Learned estimates of DFT results (not calculations)

formula & space group & theory & effective mass of electrons [mₑ] \\
\hline
K2CuCrF6 & Fm-3m & ML-r2SCAN+U & 1.8 \\
ZnTiTaGe3O11 & P1, #1 & ML-r2SCAN+U & 2.6 \\
Sb2B4O12C2 & P-1, #2 & ML-r2SCAN+rVV10 & 5 \\
ScN5 & P21/m, #11 & ML-DFT-r2SCAN & 1.2 \\
ScPSe4 & P-1, #2 & ML-r2SCAN+rVV10 & 0.9 \\
TiPuO3Br & C2/m, #12 & ML-DFT-r2SCAN & 8 \\
Ac2GaAlO6 & P21/m & ML-DFT-r2SCAN & 0.4 \\
Ag2BaSiSeS3 & P-1, #2 & ML-r2SCAN+rVV10 & 0.3 \\
Zr2LaSrRbO7 & Pmc21, #26 & ML-DFT-r2SCAN & 0.8 \\
C11H21NO7 & P21, #4 & ML-r2SCAN+rVV10 & 10 \\
C14H17NO & P-1, #2 & ML-r2SCAN+rVV10 & 6 \\
InSbO4 (indium antimonate) & I41/amd, #141 & ML-DFT-r2SCAN & 0.22 \\
Li3Si6W2N13 & C2, #5 & ML-DFT-r2SCAN & 1.6 \\
Rb8Mg7Mn8Cl38 & Pm & ML-r2SCAN+rVV10 & 6 \\
Fe6Nb2Ca4O17 & P-1, #2 & ML-DFT-r2SCAN & 7 \\
RhF4 (rhodium(IV) fluoride) & P21/c, #14 & ML-r2SCAN+rVV10 & 16 \\
Sc9ZrMg3Ge2N15 & P3m1, #156 & ML-DFT-r2SCAN & 0.4 \\
C4H6EuPr3O7 & P3221, #154 & ML-r2SCAN+rVV10 & 24 \\
TcF4 (technetium(IV) fluoride) & P2/c, #13 & ML-r2SCAN+rVV10 & 13 \\
Cu3Na2O4 & C2/m, #12 & ML-r2SCAN+U & 3 \\
AlMg2NaS4 & Pmn21, #31 & ML-r2SCAN+rVV10 & 0.3 \\
Y3LaS6 & P21, #4 & ML-r2SCAN+rVV10 & 0.7 \\
Ba2FeMo3O2F14 & P1 & ML-r2SCAN+U & 23 \\
C11H10V4O3S2 & P21, #4 & ML-r2SCAN+rVV10 & 13 \\
C11H9ClN2O2 & P-1 & ML-r2SCAN+rVV10 & 7 \\
Sr4Zn6Si8Ge5O36 & C2 & ML-DFT-r2SCAN & 0.4 \\
Fe2FrCl7 & P2/c, #13 & ML-r2SCAN+U+rVV10 & 36 \\
Sm2MnRb2O6 & C2/m, #12 & ML-r2SCAN+U & 7 \\
TlK3Br4 & I4/mmm, #139 & ML-r2SCAN+rVV10 & 0.5 \\
NbIrZnO6 & P42nm, #102 & ML-DFT-r2SCAN & 4 \\
Np3YAg4S8 & R-3m, #166 & ML-DFT-r2SCAN & 0.7 \\
SrSi4O9 & P-6c2, #188 & ML-DFT-r2SCAN & 0.6 \\